BaCu(GeO₃)F₂ (P6₃/m), T = 300 K
functional: ML-r2SCAN
τ_median of heat-conducting phonons: 7 ps

RaSr₂MgSi₂O₈ (P-3m1), T = 300 K
functional: ML-r2SCAN
τ_median of heat-conducting phonons: 2.8 ps

RaMn2N2 (P21), at 300 K
functional: ML-r2SCAN
τ_median of heat-conducting phonons: 17 ps

S₃Ge (P-4m2), T = 300 K
functional: ML-r2SCAN
τ_median of heat-conducting phonons: 11 ps

InPSeO₃ (P1), T = 300 K
functional: ML-r2SCAN+rVV10
τ_median of heat-conducting phonons: 11 ps

Ba2ScAlO5 (R3), at 300 K
functional: ML-r2SCAN
τ_median of heat-conducting phonons: 9 ps

RbCuO (I4/mmm), T = 300 K
functional: ML-r2SCAN
τ_median of heat-conducting phonons: 10 ps

strontium scandate (Pnma), T = 300 K
functional: ML-r2SCAN
τ_median of heat-conducting phonons: 7 ps